ML-HSE gives LiIn4Cu2AgO8 [P2_1] an estimated VBM–CBM gap of 1.41 eV.
ML-HSE gives ScGaO [I4/mmm] an estimated VBM–CBM gap of 0.00 eV.